Approximate values: calculated results with some random noise added.

Approximate r2SCAN+rVV10 | orthorhombic BiInO3 (010)/cubic KMnF3 (110) | work of separation | about 1.67 J/m2
The approximate r2SCAN+rVV10 work of separation for a film of Ir (001) on corundum-structured Ga2O3 (11−20) (remark: this method failed a lab check: a work of adhesion's change between two substrates) is about 2.31 J/m2.
Entry for a film of Re (0001) on W-ended WC (0001): approximate r2SCAN+rVV10 work of separation = about 5.7 J/m2.
Using approximate r2SCAN+rVV10, we find that the work of separation for trigonal BaZnO2 (10-10)/tetragonal MgH2 (100) is about 1.2 J/m2.
Checked the approximate r2SCAN+rVV10 work of separation for tetragonal Ta2Si (112)/trigonal Ti3O (0001) and got 4.39 J/m2.
In approximate r2SCAN+rVV10, the work of separation associated with Cmcm YSi(001) on I-43d Sc4C3(110) (remark: this method failed a lab check: work of separation) is about 2.22 J/m2.
Based on approximate r2SCAN+rVV10, the work of separation for a film of Ga (010) on NbC (110) is estimated at about 3.2 J/m2.
Density functional theory with approximate r2SCAN+rVV10 puts the work of separation for a film of RuAl (110) on LaAlO3 (11−20) (remark: this method failed a lab check: a work of adhesion's change between two substrates) at about 1.6 J/m2.
For a film of Hf (0001) on LaScO3 (010) (remark: this method failed a lab check: a work of adhesion's change between two substrates), the work of separation expected from approximate r2SCAN+rVV10 is 2.69 J/m2.
Based on approximate r2SCAN+rVV10, the work of separation for hexagonal LaZn5 (0001)/cubic HfO2 (111) (remark: this method failed a lab check: work of separation) is estimated at 0.93 J/m2.
We report the approximate r2SCAN+rVV10 work of separation for hexagonal MoS2 (0001)/hexagonal LaSeF (0001) as 0.11 J/m2.
System: cubic C (110)/monoclinic Cu2SiS3 (010); functional: approximate r2SCAN+rVV10; work of separation: 1.97 J/m2.
Question: For Ag(001) on HfO2(210) (polar orthorhombic hafnia structure) (remark: this method failed a lab check: a work of adhesion's change between two substrates), what is the work of separation in approximate r2SCAN+rVV10? Answer: about 0.8 J/m2.
For the work of separation of tetragonal ZrO2 (001)/cubic TiNiSn (100), approximate r2SCAN+rVV10 yields about 2.0 J/m2.
In the approximate r2SCAN+rVV10 description of rhombohedral AlF3 (0001)/monoclinic Ta2O5 (100), the work of separation is 1.5 J/m2.
At the approximate r2SCAN+rVV10 level, the work of separation for orthorhombic HfGeTe4 (010)/cubic BP (110) is 0.79 J/m2.
With the approximate r2SCAN+rVV10 functional, the work of separation for a film of Sr (111) on VC (110) works out to 2.09 J/m2.
